Formula & Functional & Result \\
\hline
FeP$_{2}$(101)/BaO(100) interface & ML-r2SCAN+rVV10 with HSE06 band edges & hole barrier from FeP$_{2}$ into BaO 1.29 eV \\
ZnSiAs$_{2}$(110)/cubic ZrO$_{2}$(110) interface & ML-r2SCAN+rVV10 with HSE06 band edges & hole barrier from ZnSiAs$_{2}$ into ZrO$_{2}$ 3.59 eV \\
SrCN$_{2}$(11$\bar{2}$0)/CaTiO$_{3}$(100) interface & ML-r2SCAN+rVV10 with HSE06 band edges & hole barrier from SrCN$_{2}$ into CaTiO$_{3}$ 1.21 eV \\
rhombohedral MoS$_{2}$(0001)/SrMg$_{2}$As$_{2}$(0001) interface & ML-r2SCAN+rVV10 with HSE06 band edges & hole barrier from MoS$_{2}$ into SrMg$_{2}$As$_{2}$ -0.89 eV \\
TiS$_{3}$(001)/GeS(100) interface & ML-r2SCAN+rVV10 with HSE06 band edges & hole barrier from TiS$_{3}$ into GeS -0.55 eV \\
AgBr(100)/SnO$_{2}$(100) interface & ML-r2SCAN+rVV10 with HSE06 band edges & hole barrier from AgBr into SnO$_{2}$ 2.66 eV \\
AgLaOS(001)/TaON(100) interface & ML-r2SCAN+rVV10 with HSE06 band edges & hole barrier from AgLaOS into TaON 2.38 eV \\
NaF(100)/ZnIn$_{2}$Te$_{4}$(100) interface & ML-r2SCAN+rVV10 with HSE06 band edges & hole barrier from NaF into ZnIn$_{2}$Te$_{4}$ -2.59 eV \\
P-4m2 HgCdTe2(001) [zincblende (100)] on Immm CsS(101) & ML-r2SCAN+rVV10 with HSE06 band edges & hole barrier from HgCdTe$_{2}$ into CsS 0.18 eV \\
Si$_{2}$CN$_{4}$(100)/SnO$_{2}$(100) interface & ML-r2SCAN+rVV10 with HSE06 band edges & hole barrier from Si$_{2}$CN$_{4}$ into SnO$_{2}$ 1.69 eV \\
monoclinic HfO$_{2}$(11$\bar{1}$)/SrZnO$_{2}$(101) interface & ML-r2SCAN+rVV10 with HSE06 band edges & hole barrier from HfO$_{2}$ into SrZnO$_{2}$ -0.76 eV \\
I41/amd LuPO4(110) on Pm-3m SrZrO3(100) & ML-r2SCAN+rVV10 with HSE06 band edges & hole barrier from LuPO$_{4}$ into SrZrO$_{3}$ -1.52 eV \\